This document contains no calculations or measurements, only machine-learned estimates of what each named method would give. Some random noise has been added.

The segregation energy (energy change on moving the dopant from inside the semiconductor to its most stable interface site) that surrogate r2SCAN assigns to TiAl3 on Si(001) with Sb occupying one Si site at the interface (remark: an idealized interface) is -0.53 eV.
At the surrogate r2SCAN level, the segregation energy (negative when the best interface site is more stable than a site inside the semiconductor) for Mn at an interstitial site in the interfacial region of amorphous La0.9Ga0.1O1.5/SiGe(001) (remark: an idealized interface; a learned potential made the glass) is -0.3 eV.
Surrogate r2SCAN segregation energy per atom (most stable interface position minus a position inside the semiconductor) for P on the Si sublattice at the plane of contact between Ga and Si(111) (remark: an idealized interface): -1.0 eV.
We consider the Cl interstitial at the buried interface of Fe3Si (D03)-covered Si(111) (remark: an idealized interface), for which the surrogate r2SCAN bulk-to-interface transfer energy (dopant energy at the best interface site minus that in the semiconductor) is about -4.3 eV.
This section concerns the Ag_i defect where VN (rock salt) meets Si(001) (remark: an idealized interface), whose bulk-to-interface segregation energy in surrogate r2SCAN is -1.3 eV.
Based on surrogate r2SCAN, the segregation energy (negative when the best interface site is more stable than a site inside the semiconductor) for the Sc interstitial located at the Ge(001)/Mg boundary (remark: an idealized interface) is estimated at about -1.21 eV.
For an extra Ag atom between lattice sites placed at the Sr (fcc)-on-Si(110) interface (remark: an idealized interface), surrogate r2SCAN gives the minimum segregation energy (interface minus semiconductor interior, at the most favourable site) as about -3.2 eV.
In the surrogate r2SCAN description of the C_i defect sitting between the PdGe film and the Si(111) surface (remark: an idealized interface), the minimum segregation energy (interface minus semiconductor interior, at the most favourable site) is -0.9 eV.
